Surrogate-model predictions

When a nearest-neighbor Be_Hf–Be_Zr pair in ordered Hf₀.₅Zr₀.₅O₂ (space group Pc, no. 7) (an ordered alloy) is calculated with ML-estimated HSE06 hybrid DFT (remark: shallow levels aren't counted), the trap level Et − Ev (0/+) is 0.71 eV.

When a nearest-neighbor Va_Al–Oᵢ pair in alpha-alumina (space group R3̄c, no. 167) is calculated with ML-HSE06 hybrid DFT (remark: shallow levels aren't counted), the trap level Et − Ev (2−/−) is 2.41 eV.

When Se on S's site next to Si on W's site in 2H-WS2 (space group P63/mmc) is calculated with estimated HSE06 hybrid DFT (remark: shallow levels aren't counted), the trap level Et − Ev (−/0) is 0.31 eV.

When a nearest-neighbor Nb_Ti–Te_O pair in anatase titanium dioxide is calculated with ML-predicted HSE06 hybrid DFT (remark: shallow levels aren't counted), the trap level Et − Ev (3+/5+) is 1.56 eV.

When a nearest-neighbor Be_W–Be_W pair in 2H-tungsten diselenide is calculated with surrogate HSE06 hybrid DFT (remark: shallow levels aren't counted), the trap level Et − Ev (3−/2−) is 1.12 eV.

We ran ML-HSE06 hybrid DFT on a substitutional Sb dopant adjacent to vanadium at an interstitial site in Si (silicon) (remark: shallow levels aren't counted) and found that its trap level Et − Ev (+/2+) is 0.63 eV.

When a nearest-neighbor Va_Si–Kᵢ pair in alpha-quartz silica is calculated with ML-HSE06 hybrid DFT (remark: shallow levels aren't counted), the trap level Et − Ev (−/0) is 3.03 eV.

We ran surrogate HSE06 hybrid DFT on a nearest-neighbor C_Y–Si_O pair in cubic yttrium oxide (space group Ia3̄, no. 206) (remark: shallow levels aren't counted) and found that its trap level Et − Ev (+/3+) is 2.97 eV.

We ran ML-estimated HSE06 hybrid DFT on a nearest-neighbor Fe_Zr–Nᵢ pair in baddeleyite (zirconia) (remark: shallow levels aren't counted) and found that its trap level Et − Ev (+/2+) is 1.13 eV.

When F on P's site next to interstitial Ni in zinc-blende InP (space group F-43m) is calculated with ML-predicted HSE06 hybrid DFT (remark: shallow levels aren't counted), the trap level Et − Ev (0/2+) is 0.88 eV.

When a nearest-neighbor B_Ge–Nᵢ pair in zinc-blende Si₀.₅Ge₀.₅ (space group F4̄3m, no. 216) (an ordered alloy) is calculated with estimated HSE06 hybrid DFT (remark: shallow levels aren't counted), the trap level Et − Ev (−/0) is 0.65 eV.

When Hf on Zr's site next to Na on Si's site in ZrSiO4 (space group I41/amd) is calculated with ML-estimated HSE06 hybrid DFT (remark: shallow levels aren't counted), the trap level Et − Ev (0/+) is 1.1 eV.

We ran ML-estimated HSE06 hybrid DFT on C on La's site next to Y on La's site in hexagonal La2O3 (space group P-3m1) (remark: shallow levels aren't counted) and found that its trap level Et − Ev (3−/+) is 4.05 eV.

When P on Mg's site next to a vacancy of Mg in MgO (space group Fm-3m) is calculated with estimated HSE06 hybrid DFT (remark: shallow levels aren't counted), the trap level Et − Ev (+/2+) is 0.22 eV.

When a nearest-neighbor Cl_P–In_Ga pair in GaP (gallium phosphide) is calculated with ML-predicted HSE06 hybrid DFT (remark: shallow levels aren't counted), the trap level Et − Ev (+/2+) is 1.31 eV.

When O on S's site next to S on Mo's site in 2H-MoS2 (space group P63/mmc) is calculated with estimated HSE06 hybrid DFT (remark: shallow levels aren't counted), the trap level Et − Ev (−/0) is 0.86 eV.

When a nearest-neighbor F_O–Zr_Ge pair in α-quartz germanium dioxide (space group P3₁21, no. 152) is calculated with ML-HSE06 hybrid DFT (remark: shallow levels aren't counted), the trap level Et − Ev (−/+) is 4.28 eV.

We ran ML-HSE06 hybrid DFT on a nearest-neighbor Lu_Ti–Mg_Ti pair in tetragonal strontium titanate (remark: shallow levels aren't counted) and found that its trap level Et − Ev (−/0) is 0.49 eV.

We ran estimated HSE06 hybrid DFT on a nearest-neighbor P_Sc–Sc_O pair in cubic scandium oxide (remark: shallow levels aren't counted) and found that its trap level Et − Ev (5+/7+) is 1.62 eV.

We ran ML-estimated HSE06 hybrid DFT on a nearest-neighbor La_Ga–Va_Ga pair in GaAs (gallium arsenide) (remark: shallow levels aren't counted) and found that its trap level Et − Ev (−/0) is 0.26 eV.

We ran ML-HSE06 hybrid DFT on a nearest-neighbor B_Hf–F_O pair in monoclinic hafnium oxide (space group P2₁/c, no. 14) (remark: shallow levels aren't counted) and found that its trap level Et − Ev (+/2+) is 0.44 eV.

When a nearest-neighbor Ti_Si–Cᵢ pair in 4H-silicon carbide (space group P6₃mc, no. 186) is calculated with ML-predicted HSE06 hybrid DFT (remark: shallow levels aren't counted), the trap level Et − Ev (0/+) is 1.36 eV.

When a nearest-neighbor S_O–Coᵢ pair in cuprite (cuprous oxide) is calculated with ML-estimated HSE06 hybrid DFT (remark: shallow levels aren't counted), the trap level Et − Ev (+/2+) is 0.49 eV.

We ran estimated HSE06 hybrid DFT on a nearest-neighbor Y_B–Y_B pair in h-boron nitride (space group P6₃/mmc, no. 194) (remark: shallow levels aren't counted) and found that its trap level Et − Ev (−/0) is 4.95 eV.

When N on As's site next to interstitial Mn in zinc-blende AlAs (space group F-43m) is calculated with estimated HSE06 hybrid DFT (remark: shallow levels aren't counted), the trap level Et − Ev (−/0) is 2 eV.

We ran surrogate HSE06 hybrid DFT on Al on Si's site next to C on O's site in HfSiO4 (space group I41/amd) (remark: shallow levels aren't counted) and found that its trap level Et − Ev (−/0) is 3.62 eV.

We ran ML-predicted HSE06 hybrid DFT on a nearest-neighbor W_Al–Zr_Al pair in AlN (aluminum nitride) (remark: shallow levels aren't counted) and found that its trap level Et − Ev (3+/4+) is 0.96 eV.

We ran estimated HSE06 hybrid DFT on a nearest-neighbor Li_Ga–Oᵢ pair in beta-gallium oxide (space group C2/m, no. 12) (remark: shallow levels aren't counted) and found that its trap level Et − Ev (−/0) is 1.85 eV.

When a nearest-neighbor As_N–Feᵢ pair in GaN (gallium nitride) is calculated with ML-predicted HSE06 hybrid DFT (remark: shallow levels aren't counted), the trap level Et − Ev (0/+) is 2.67 eV.

When a nearest-neighbor Sb_Ga–Va_Zn pair in InGaZnO₄ (IGZO) (space group P2/m, no. 10) (an ordered alloy) is calculated with surrogate HSE06 hybrid DFT (remark: shallow levels aren't counted), the trap level Et − Ev (+/2+) is 0.59 eV.

When a substitutional O dopant adjacent to a substitutional vanadium dopant in cubic diamond (carbon) is calculated with ML-estimated HSE06 hybrid DFT (remark: shallow levels aren't counted), the trap level Et − Ev (2−/−) is 4.72 eV.

We ran ML-predicted HSE06 hybrid DFT on a nearest-neighbor Fᵢ–Feᵢ pair in bixbyite indium oxide (remark: shallow levels aren't counted) and found that its trap level Et − Ev (+/2+) is 0.96 eV.